Provenance: each value below was estimated by a machine-learned model emulating the named method, and none was calculated or measured. Some random noise has been added.

We report the estimated HSE06 complex binding energy (sum of the two neutral formation energies minus that of the neutral pair) for an interstitial vanadium atom and Ag at an interstitial site in adjacent positions in the α-quartz SiO2 lattice as about 0.2 eV.
Modelling P substituting for Si at an interface site in the Lu/Si(001) stack (remark: an idealized interface) with estimated r2SCAN, one finds that the interface segregation energy (lowest-energy interface site minus semiconductor bulk site) is about -1.1 eV.
Within estimated HSE06, the neutral binding energy (referenced to the two isolated neutral defects, positive if pairing is favoured) for the nearest-neighbour pair of substitutional Te on the O site and an interstitial N atom in InGaZnO4 (P2/m) comes to about 0.30 eV.
Evaluating the incremental binding energy (separate cluster and interstitial minus the combined complex, all neutral) for interstitial H added to a vacancy whose nearest neighbours include four P in germanium with estimated HSE06 gives 1.5 eV.
